ML estimates for known or invented materials (not simulated directly):

Calculations on Y₄N₂SeO₂ (space group #12) with ML-r2SCAN meta-GGA yield a shear elastic modulus of 53 GPa.
Calculations on AuSnAg₇InMg₅ (space group #10) with ML-r2SCAN meta-GGA yield a shear elastic modulus of 25.4 GPa.
With ML-r2SCAN+rVV10, we obtain for Ag₃P₁₁ (space group #8) a shear elastic modulus of 36.1 GPa.
Calculations on Ba2CaLa4Lu2S4O8 (space group P-1) with ML-r2SCAN meta-GGA yield a shear elastic modulus of 44.4 GPa.
With ML-r2SCAN meta-GGA, we obtain for ordered Ga₀.₂₅Al₀.₇₅B (space group #166) a shear elastic modulus of 67 GPa.
Calculations on Mo₂V₃Nb₂ (space group #166) with ML-r2SCAN meta-GGA yield a shear elastic modulus of 52 GPa.
With ML-r2SCAN meta-GGA, we obtain for Sn₄Ag₄Sr₃ (space group #71) a shear elastic modulus of 23.7 GPa.
Calculations on Pt₂Li₅F₉ (space group #140) with ML-r2SCAN meta-GGA yield a shear elastic modulus of 27.4 GPa.
With ML-r2SCAN+rVV10, we obtain for YThPaAs4 (space group I212121) a shear elastic modulus of 53 GPa.
Calculations on Rh2IrPd (space group R-3m) with ML-r2SCAN meta-GGA yield a shear elastic modulus of 138 GPa.
Calculations on Nb₅CuO₁₀ (space group #1) with ML-r2SCAN+U yield a shear elastic modulus of 65 GPa.
Calculations on ordered K₂Cd₀.₂₅Hg₀.₇₅Te₂ (space group #1) with ML-r2SCAN+rVV10 yield a shear elastic modulus of 7.6 GPa.
Calculations on Bi₁₁Ga₈Ho₄SbO₃₆ (space group #1) with ML-r2SCAN meta-GGA yield a shear elastic modulus of 54 GPa.
Calculations on ordered Mg₀.₅Cd₀.₅V₂Fe₄O₁₂ (space group #82) with ML-r2SCAN+U yield a shear elastic modulus of 47.0 GPa.
Calculations on CaMgGe₃PtO₁₀ (space group #62) with ML-r2SCAN meta-GGA yield a shear elastic modulus of 48.1 GPa.
With ML-r2SCAN meta-GGA, we obtain for Pd₂Cu₃Zn₈Sr₇ (space group #1) a shear elastic modulus of 16.7 GPa.
Calculations on Al₉AgP₄Te₈ (space group #5) with ML-r2SCAN meta-GGA yield a shear elastic modulus of 27.7 GPa.
Calculations on TiY₆N₂O₂ (space group #12) with ML-r2SCAN meta-GGA yield a shear elastic modulus of 61 GPa.
Calculations on BaTi(PO4)2 (space group C2/m) with ML-r2SCAN+rVV10 yield a shear elastic modulus of 47.3 GPa.
With ML-r2SCAN+rVV10, we obtain for Bi2Sb2OSe5 (space group P21/m) a shear elastic modulus of 15.5 GPa.
Calculations on Zn₂Au₄La₃ (space group #204) with ML-r2SCAN meta-GGA yield a shear elastic modulus of 17.2 GPa.
Calculations on PU4Te3 (space group P-6m2) with ML-r2SCAN+rVV10 yield a shear elastic modulus of 38.4 GPa.
Calculations on Zn₅BiAl₄ (space group #123) with ML-r2SCAN meta-GGA yield a shear elastic modulus of 18.9 GPa.
Calculations on La6Eu3GeTe6As2 (space group P2/m) with ML-r2SCAN+rVV10 yield a shear elastic modulus of 30.1 GPa.